Compound & Method & Remark & Estimated Tauc-plot optical bandgap [eV] \\
\hline
a-Ti$_{0.75}$Nb$_{0.13}$La$_{0.12}$O$_2$ & ML-r2SCAN with HSE06's shift & a learned potential made the glass; this method failed a lab check & 4.11 \\
a-Bi$_{0.37}$Ti$_{0.36}$La$_{0.27}$O$_{1.68}$ & ML-r2SCAN with HSE06's shift & a learned potential made the glass; this method failed a lab check & 3.69 \\
amorphous As36Ga5Te59 & ML-r2SCAN with HSE06's shift & a learned potential made the glass; this method failed a lab check & 0.70 \\
a-Y$_{0.52}$Na$_{0.44}$Si$_{0.04}$O$_{1.08}$ & ML-r2SCAN with HSE06's shift & a learned potential made the glass; this method failed a lab check & 4.55 \\
a-Si$_{0.56}$Al$_{0.19}$P$_{0.13}$Ba$_{0.12}$O$_{1.85}$ & ML-r2SCAN with HSE06's shift & a learned potential made the glass; this method failed a lab check & 6.89 \\
amorphous Hf47Ta44Zr9 oxide & ML-r2SCAN with HSE06's shift & a learned potential made the glass; this method failed a lab check & 4.85 \\
a-Se$_{0.55}$S$_{0.45}$ & ML-r2SCAN with HSE06's shift & a learned potential made the glass; this method failed a lab check & 1.82 \\
a-Zr$_{0.56}$Al$_{0.36}$Ca$_{0.08}$O$_{1.74}$ & ML-r2SCAN with HSE06's shift & a learned potential made the glass; this method failed a lab check & 5.34 \\
amorphous Hf91Sr9 oxynitride with 39% N & ML-r2SCAN with HSE06's shift & a learned potential made the glass; this method failed a lab check & 3.44 \\
a-Y$_{0.55}$Se$_{0.45}$ & ML-r2SCAN with HSE06's shift & a learned potential made the glass; this method failed a lab check & 2.64 \\
amorphous Si56Al44 oxynitride with 18% N & ML-r2SCAN with HSE06's shift & a learned potential made the glass; this method failed a lab check & 5.76 \\
a-Si$_{0.53}$Ge$_{0.37}$Se$_{0.1}$ & ML-r2SCAN with HSE06's shift & a learned potential made the glass; this method failed a lab check & 0.95 \\
a-Si$_{0.6}$K$_{0.21}$Ge$_{0.15}$Na$_{0.04}$O$_{1.63}$ & ML-r2SCAN with HSE06's shift & a learned potential made the glass; this method failed a lab check & 5.56 \\
amorphous Ge41Sb25S27Ga7 & ML-r2SCAN with HSE06's shift & a learned potential made the glass; this method failed a lab check & 0.43 \\
a-Te$_{0.82}$Se$_{0.1}$Ge$_{0.08}$ & ML-r2SCAN with HSE06's shift & a learned potential made the glass; this method failed a lab check & 0.57 \\
a-Zr$_{0.63}$Ti$_{0.18}$La$_{0.13}$Hf$_{0.06}$O$_{1.94}$ & ML-r2SCAN with HSE06's shift & a learned potential made the glass; this method failed a lab check & 4.52 \\
amorphous Ge88Ca12 oxynitride with 18% N & ML-r2SCAN with HSE06's shift & a learned potential made the glass; this method failed a lab check & 3.87 \\
a-Si$_{0.4}$Hf$_{0.4}$Sc$_{0.2}$O$_{1.9}$ & ML-r2SCAN with HSE06's shift & a learned potential made the glass; this method failed a lab check & 5.90 \\
a-Si$_{0.75}$B$_{0.13}$Al$_{0.06}$Li$_{0.06}$O$_{1.81}$ & ML-r2SCAN with HSE06's shift & a learned potential made the glass; this method failed a lab check & 7.66 \\
a-Al$_{0.64}$Nb$_{0.36}$O$_{1.86}$ & ML-r2SCAN with HSE06's shift & a learned potential made the glass; this method failed a lab check & 4.39 \\
a-Te$_{0.44}$Sb$_{0.31}$Se$_{0.15}$Ge$_{0.1}$ & ML-r2SCAN with HSE06's shift & a learned potential made the glass; this method failed a lab check & 0.74 \\
a-Te$_{0.52}$S$_{0.38}$As$_{0.1}$ & ML-r2SCAN with HSE06's shift & a learned potential made the glass; this method failed a lab check & 0.72 \\
amorphous scandium strontium silicon oxynitride (Sr/(Sc+Sr+Si) = 0.33, Si/(Sc+Sr+Si) = 0.1, N/(N+O) = 0.05) & ML-r2SCAN with HSE06's shift & a learned potential made the glass; this method failed a lab check & 4.54 \\
a-Hf$_{0.74}$Si$_{0.26}$O$_2$ & ML-r2SCAN with HSE06's shift & a learned potential made the glass; this method failed a lab check & 5.71 \\